Properties predicted by machine learning for known or invented materials (not simulated directly)

Hf12Al3Si (space group #123); ML-r²SCAN; Drude plasma energy ħΩ_p: 3.17 eV
Y5La2Ga (space group #55); ML-r²SCAN; Drude plasma energy ħΩ_p: 1.74 eV
Ti3SnTe3 (space group #176); ML-r2SCAN+rVV10; Drude plasma energy ħΩ_p: 1.30 eV
Hf2Ir3Fe3 (space group Pmmm); ML-r²SCAN; Drude plasma energy ħΩ_p: 3.71 eV
SbTeSe3 (space group #11); ML-r2SCAN+rVV10; Drude plasma energy ħΩ_p: 2.44 eV
Ca6PdAu5 (space group #43); ML-r²SCAN; Drude plasma energy ħΩ_p: 4.77 eV
Ba3Sr2Ca3Sc4Sb12 (space group Cmcm); ML-r²SCAN; Drude plasma energy ħΩ_p: 2.49 eV
CuSc6Br10 (space group P-1); ML-r2SCAN+rVV10; Drude plasma energy ħΩ_p: 1.24 eV
YZrAg4 (space group #123); ML-r²SCAN; Drude plasma energy ħΩ_p: 3.06 eV
HfCoRuSn (space group F-43m); ML-r²SCAN; Drude plasma energy ħΩ_p: 3.14 eV
NbWNi6 (space group #25); ML-r²SCAN; Drude plasma energy ħΩ_p: 3.36 eV
NbAl6Sn5Te6Pd3 (space group #71); ML-r²SCAN; Drude plasma energy ħΩ_p: 2.04 eV
Pt2GeSi2 (space group #11); ML-r²SCAN; Drude plasma energy ħΩ_p: 4.70 eV
Sc2Pt4SnGe (space group Amm2); ML-r²SCAN; Drude plasma energy ħΩ_p: 3.61 eV
Th2V6Sc3 (space group #189); ML-r²SCAN; Drude plasma energy ħΩ_p: 1.82 eV
IrNi2In (space group #63); ML-r²SCAN; Drude plasma energy ħΩ_p: 3.72 eV